Machine-learning estimates, not calculations

Q: What does estimated r2SCAN+rVV10 give for the delafossite PtCoO2(01-12)/cubic Mo3Ga(110) interface?
A: The ideal work of separation is 3.2 J m⁻².

Q: What does estimated r2SCAN+rVV10 give for the orthorhombic ScAlO3(100)/SiO2(001) (P4_12_12) interface?
A: The ideal work of separation is 2.6 J m⁻².

Task: estimate the estimated r2SCAN+rVV10 result for Hf(0001) on MoO3(100) (molybdite structure) (remark: this method failed a lab check: a work of adhesion's change between two substrates).
Answer: ideal work of separation 5 J m⁻²

Task: estimate the estimated r2SCAN+rVV10 result for P4/mmm TaRu(101) on I4/m Nb5Te4(110).
Answer: ideal work of separation 2.2 J m⁻²

Q: What does estimated r2SCAN+rVV10 give for the orthorhombic Pd3Te2(010)/B1 MgO(100) interface (remark: this method failed a lab check: work of separation)?
A: The ideal work of separation is 0.7 J m⁻².

Q: What does estimated r2SCAN+rVV10 give for the body-centered cubic Na(100)/L12 ThRh3(110) interface?
A: The ideal work of separation is 1.6 J m⁻².

Q: What does estimated r2SCAN+rVV10 give for the orthorhombic Sr2Ge(001)/cubic ZnS(100) interface?
A: The ideal work of separation is 1.5 J m⁻².

Task: estimate the estimated r2SCAN+rVV10 result for R-3c Ni3C(11-23) on Pnma Cr3C2(001).
Answer: ideal work of separation 4.6 J m⁻²

Task: estimate the estimated r2SCAN+rVV10 result for the hexagonal MoC(11-20)/rhombohedral B(01-12) interface (remark: this method failed a lab check: work of separation).
Answer: ideal work of separation 4.5 J m⁻²

Q: What does estimated r2SCAN+rVV10 give for the CrSi2-type TaGe2(10-11)/B32 LiGa(111) interface?
A: The ideal work of separation is 1.5 J m⁻².

Q: What does estimated r2SCAN+rVV10 give for the cubic TiRu(111)/cubic Si(110) interface (remark: this method failed a lab check: work of separation)?
A: The ideal work of separation is 4.5 J m⁻².

Task: estimate the estimated r2SCAN+rVV10 result for the tetragonal Y2BiO2(101)/face-centered cubic Au(100) interface.
Answer: ideal work of separation 1.4 J m⁻²

Task: estimate the estimated r2SCAN+rVV10 result for the body-centered cubic Li(110)/orthorhombic BiInO3(100) interface (remark: this method failed a lab check: work of separation).
Answer: ideal work of separation 2.4 J m⁻²

Task: estimate the estimated r2SCAN+rVV10 result for the orthorhombic LaLuO3(001)/cubic Ba2MgWO6(110) interface.
Answer: ideal work of separation 1.6 J m⁻²

Task: estimate the estimated r2SCAN+rVV10 result for the cubic HoTl(100)/hexagonal GaN(10-10) interface (remark: this method failed a lab check: work of separation).
Answer: ideal work of separation 2.8 J m⁻²

Q: What does estimated r2SCAN+rVV10 give for the tetragonal Ba2ZnN2(101)/tetragonal LuVO4(100) interface?
A: The ideal work of separation is 0.6 J m⁻².

Q: What does estimated r2SCAN+rVV10 give for the tetragonal Nb3Si2(111)/rutile-type IrO2(100) interface?
A: The ideal work of separation is 4.6 J m⁻².

Task: estimate the estimated r2SCAN+rVV10 result for the α-SrTa2O6(100)/orthorhombic perovskite YScO3(001) interface.
Answer: ideal work of separation 2.7 J m⁻²

Q: What does estimated r2SCAN+rVV10 give for the rhombohedral NaLuS2(10-14)/monoclinic Bi2O3(10-1) interface?
A: The ideal work of separation is 0.6 J m⁻².

Task: estimate the estimated r2SCAN+rVV10 result for Cmcm NiB(010) on Pnna SnWO4(010) (remark: this method failed a lab check: work of separation).
Answer: ideal work of separation 0.7 J m⁻²

Task: estimate the estimated r2SCAN+rVV10 result for the α-Ti3SiC2(10-12)/body-centered cubic Na(100) interface.
Answer: ideal work of separation 1.2 J m⁻²

Q: What does estimated r2SCAN+rVV10 give for the hexagonal MnBi(10-10)/orthorhombic YGe(010) interface?
A: The ideal work of separation is 1.4 J m⁻².

Task: estimate the estimated r2SCAN+rVV10 result for I4/m Nb5Se4(100) on P4/nmm InBi(001).
Answer: ideal work of separation 0.4 J m⁻²

Task: estimate the estimated r2SCAN+rVV10 result for the orthorhombic Pd7Se4(100)/B2 SmRh(110) interface.
Answer: ideal work of separation 2.7 J m⁻²

Q: What does estimated r2SCAN+rVV10 give for the orthorhombic YSi(001)/tetragonal Co2B(110) interface?
A: The ideal work of separation is 3.5 J m⁻².

Task: estimate the estimated r2SCAN+rVV10 result for P63/mmc Ho(0001) on P63/mmc Pm(0001).
Answer: ideal work of separation 2.2 J m⁻²

Q: What does estimated r2SCAN+rVV10 give for the orthorhombic SrSnO3(001)/tetragonal Ga2AsP(100) [zincblende (110)] interface?
A: The ideal work of separation is 1.5 J m⁻².

Task: estimate the estimated r2SCAN+rVV10 result for Ta(110) deposited on SrO-ended SrTiO3(001) (remark: this method failed a lab check: a work of adhesion's change between two substrates).
Answer: ideal work of separation 1.6 J m⁻²

Task: estimate the estimated r2SCAN+rVV10 result for the cubic Ir(111)/cubic AlP(111)B interface (remark: this method failed a lab check: work of separation).
Answer: ideal work of separation 3.3 J m⁻²

Q: What does estimated r2SCAN+rVV10 give for the B2 NdZn(111)/trigonal CaMg2As2(0001) interface (remark: this method failed a lab check: work of separation)?
A: The ideal work of separation is 1.4 J m⁻².

Task: estimate the estimated r2SCAN+rVV10 result for the orthorhombic BaZnOS(010)/cubic InAs(100) interface.
Answer: ideal work of separation 0.5 J m⁻²

Task: estimate the estimated r2SCAN+rVV10 result for the orthorhombic Ni2Si(100)/γ-Ni(110) interface.
Answer: ideal work of separation 4.7 J m⁻²